Properties predicted by machine learning for real and hypothetical materials

When NaSi2O4(OH)·H2O (space group Fdd2) is calculated with ML-r2SCAN meta-GGA, the low-frequency dielectric constant is 5.14.
We ran ML-HSE06 hybrid DFT on Cd2BN2Br (space group R-3m) and found that its high-frequency dielectric constant is 4.21.
When Ni6GaTe2 (space group Cmmm) is calculated with ML-r2SCAN meta-GGA, the ħω_p is 3.32 eV.
When Mn2Co4B3 (space group I4/mcm) is calculated with ML-r2SCAN meta-GGA, the formation energy per atom is -0.26 eV/atom.
When BiRhO3 (space group R3m) (temperature: 300) is calculated with ML-r2SCAN meta-GGA, the isotope-pure κ_ph at T = 300 K, averaged over directions (BTE, r2SCAN) is 12.0 W/mK.
We ran ML-HSE06 with spin–orbit coupling on an Al0.5625Ga0.4375P/Al0.5625Ga0.4375P0.8125Sb0.1875 heterostructure on GaAs0.375P0.625(110) (remark: this method failed a lab check) and found that its conduction band offset E_c(Al0.5625Ga0.4375P0.8125Sb0.1875) − E_c(Al0.5625Ga0.4375P) is -0.10 eV.
When a film of cubic KMgF3(100) on rhombohedral AgInO2(11-20) is calculated with ML-r²SCAN+rVV10 with HSE06 band edges, the valence band offset E_v(KMgF3) − E_v(AgInO2) is -3.86 eV.
We ran ML-r2SCAN meta-GGA on a (001)-oriented surface of Ba3Ta2O7 (space group I4/mmm) and found that its E_surf is 0.44 J/m2.
When ThSn2O6 (space group Pca21) is calculated with ML-HSE06, on the structure from r²SCAN, the high-frequency dielectric constant (HSE06) is 4.08.
When a (11-20)-oriented surface of MoGe2As4 (space group R3m) is calculated with ML-r2SCAN meta-GGA, the IP is 4.92 eV.
We ran ML-HSE06 hybrid DFT on GaYTeO2 (space group Cc) and found that its estimated energy band gap is 2.26 eV.
When P4/nmm Bi2OS2(001) on Fm-3m CaSe(100) is calculated with ML-r²SCAN+rVV10 with HSE06 band edges, the valence band offset E_v(Bi2OS2) − E_v(CaSe) is -0.12 eV.
When a film of orthorhombic BaPbO3(001) on monoclinic Ga2O3(100) is calculated with ML-r²SCAN+rVV10 with HSE06 band edges, the valence band offset E_v(BaPbO3) − E_v(Ga2O3) is 0.66 eV.
When a (010)-oriented surface of BaPd2Ga (space group Pmmn) is calculated with ML-r2SCAN meta-GGA, the E_surf is 0.84 J/m2.
When amorphous Si68N32 oxide is calculated with ML-r²SCAN+rVV10 (remark: a learned potential made the glass), the elastic modulus (E) is 65 GPa.
We ran ML-r2SCAN meta-GGA on the Co3Hf–SiO2 interface (remark: a learned potential made the glass) and found that its unrelaxed work of separation is 1.82 J/m2.